Estimates for ideal, clean interfaces

With surrogate r2SCAN+rVV10, we obtain for TiC(100) on top of Ti2GaC(0001) a W_sep of 4.08 J m⁻².
With surrogate r2SCAN+rVV10, we obtain for V8N(100) on top of Si(100) (remark: this method failed a lab check: work of separation) a W_sep of 3.83 J m⁻².
Calculations on P213 RhSi(110) on I-42m V3S(110) with surrogate r2SCAN+rVV10 yield a W_sep of 2.94 J m⁻².
Calculations on cubic TaN(100) on top of Zr9S2(001) with surrogate r2SCAN+rVV10 yield a W_sep of 3.36 J m⁻².
With surrogate r2SCAN+rVV10, we obtain for I4/mmm TaNi2(001) on P63/mmc MoS2(0001) (remark: this method failed a lab check: work of separation) a W_sep of 1.6 J m⁻².
Calculations on AlB2(0001) on top of Ir2Si(001) with surrogate r2SCAN+rVV10 yield a W_sep of 4.59 J m⁻².
Calculations on I4/mcm Ir3Si(101) on Cmcm Hf3AlN(010) with surrogate r2SCAN+rVV10 yield a W_sep of 5.73 J m⁻².
With surrogate r2SCAN+rVV10, we obtain for Pd(111) on top of Mo-ended SrMoO3(001) (remark: this method has passed no lab check, and failed one on pairs that react) a W_sep of 2.34 J m⁻².
With surrogate r2SCAN+rVV10, we obtain for Th(100) on top of Si2N2O(010) (remark: this method failed a lab check: work of separation) a W_sep of 2.5 J m⁻².
With surrogate r2SCAN+rVV10, we obtain for Fd-3m Fe3O4(110) on Pm-3m YPt3(110) a W_sep of 3.09 J m⁻².
With surrogate r2SCAN+rVV10, we obtain for LaSn3(110) on top of VRh3(110) a W_sep of 3.51 J m⁻².
Calculations on Ru2Si(100) on top of Zr5Te4(110) with surrogate r2SCAN+rVV10 yield a W_sep of 2.7 J m⁻².
With surrogate r2SCAN+rVV10, we obtain for Fd-3m LaRu2(111) on I4/mcm Hf2Si(001) a W_sep of 3.2 J m⁻².
Calculations on FeCo(110) on top of LiCoO2(0001) with surrogate r2SCAN+rVV10 (remark: this method failed a lab check: work of separation) yield a W_sep of 0.96 J m⁻².
Calculations on hexagonal NbN(10-11) on top of CuAu(101) with surrogate r2SCAN+rVV10 yield a W_sep of 3.09 J m⁻².
Calculations on LaCu2(0001) on top of VN(100) with surrogate r2SCAN+rVV10 yield a W_sep of 1.8 J m⁻².
Calculations on Hf5Te4(100) on top of HoTl(110) with surrogate r2SCAN+rVV10 yield a W_sep of 1.23 J m⁻².
With surrogate r2SCAN+rVV10, we obtain for PrMg2(111) on top of Ti8C5(0001) a W_sep of 2.92 J m⁻².
With surrogate r2SCAN+rVV10, we obtain for cubic CuI(100) on top of CuAlTe2(001) a W_sep of 1.18 J m⁻².
With surrogate r2SCAN+rVV10, we obtain for TaTe4(110) on top of SnO2(110) (remark: this method failed a lab check: work of separation) a W_sep of 0.43 J m⁻².
With surrogate r2SCAN+rVV10, we obtain for Cu(111) on top of Ti5Si3(10−10) (remark: this method has passed no lab check, and failed one on pairs that react) a W_sep of 3.39 J m⁻².
Calculations on fcc Co(111) on top of tetragonal HfO2(101) with surrogate r2SCAN+rVV10 (remark: this method failed a lab check: work of separation) yield a W_sep of 1.42 J m⁻².
Calculations on NbSi2(10-10) on top of ZrRu(100) with surrogate r2SCAN+rVV10 yield a W_sep of 4.94 J m⁻².
Calculations on Pm-3m TbHg(110) on F-43m GaP(110) with surrogate r2SCAN+rVV10 (remark: this method failed a lab check: work of separation) yield a W_sep of 2 J m⁻².